Estimates, from a fitted model

For each compound: ML-estimated highest zone-centre phonon frequency [cm⁻¹]; ML-estimated thermal conductivity [W/mK]; ML-estimated characteristic Debye temperature [K]; ML-estimated temperature of fusion [K]
GaN₂ 1067 34.8 701 1400
trirubidium phosphide 153 0.76 142 870
ErAsS₄ 435 2.23 252 1200
Sb₂S₀.₆₈Se₂.₃₂ 274 0.87 181 830
CaW0.43Mo0.57O4 921 3.12 365 1700
Sn₂Ni₃Se₂ 258 17.2 254 1000
Cs₂B₂Pd 1098 2.68 154 1000
Tm0.74Er1.26O3 629 5.6 386 2500
BiEuK 128 1.43 149 1300
TiFeSb₀.₉₈As₀.₀₂PbO₆ 744 1.93 398 1400
SrGeN₂ 826 6.8 402 1800
Ag₄Ni₁₂Ce 300 25.6 323 1400
NdCeO₄ 527 7.5 433 2700
Ir0.9Sb0.8316Al0.0084Se 264 7.2 304 1800
SnBaTe₃ 188 0.439 146 1100
RbTaSi3O9 1165 2.42 456 1700